Q: What does ML-r2SCAN give for intermetallic SrPdAu (space group Imma, no. 74)?
A: The plasma frequency is 3.66 eV.

Task: estimate the ML-r2SCAN result for palladium gold arsenide (Pd₃AuAs₈) (space group R3̄, no. 148).
Answer: plasma frequency 3.32 eV

Q: What does ML-r2SCAN give for intermetallic Ca₂Ag₃InAl₄ (space group P4̄m2, no. 115)?
A: The plasma frequency is 5.71 eV.

Q: What does ML-r2SCAN give for SrCr9P5 (space group P63/mmc)?
A: The plasma frequency is 1.46 eV.

Task: estimate the ML-r2SCAN result for intermetallic Y₄Au₂In₅ (space group P2/m, no. 10).
Answer: plasma frequency 3.95 eV

Q: What does ML-r2SCAN give for Er6Ag2Ga (space group Immm)?
A: The plasma frequency is 1.65 eV.

Q: What does ML-r2SCAN give for intermetallic GdBi₃Au₉ (space group R3m, no. 160)?
A: The plasma frequency is 3.29 eV.

Task: estimate the ML-r2SCAN result for U₃Si₃Ge₂Te₂O₅ (space group P3m1, no. 156).
Answer: plasma frequency 1.04 eV

Q: What does ML-r2SCAN give for intermetallic YBiCr (space group P2₁/m, no. 11)?
A: The plasma energy in r2SCAN is 1.71 eV.

Task: estimate the ML-r2SCAN result for Zr3BN (space group Cmmm).
Answer: plasma frequency 3.43 eV

Q: What does ML-r2SCAN give for HfTiBi (space group Pnma)?
A: The plasma frequency is 2.11 eV.

Task: estimate the ML-r2SCAN result for FeCo5In2N2 (space group I4/mmm).
Answer: plasma frequency 2.61 eV

Q: What does ML-r2SCAN give for Ti₂CoPd₂AgNb₂ (space group P4̄m2, no. 115)?
A: The plasma frequency is 3.32 eV.

Q: What does ML-r2SCAN give for Sc₄Fe₃Ge₃O₁₁ (space group R3̄m, no. 166)?
A: The plasma frequency is 1.70 eV.

Q: What does ML-r2SCAN give for intermetallic Pd₂FeSc (space group Pm3̄m, no. 221)?
A: The plasma frequency is 4.84 eV.

Q: What does ML-r2SCAN give for strontium rhodium boride (Sr₂Rh₅B₄) (space group Fmmm, no. 69)?
A: The plasma frequency is 3.26 eV.